Estimates from a network trained on simulations for known or invented materials (not first-principles results):

BeAlAsPo (space group R3m) | ML-r²SCAN+rVV10 (remark: without LO-TO splitting) | highest phonon wavenumber at q = 0 (without LO–TO splitting) 484 cm^-1
CaO₇P₂Zn (space group P1̄) | ML-r2SCAN (remark: without LO-TO splitting) | highest phonon wavenumber at q = 0 (without LO–TO splitting) 1187 cm^-1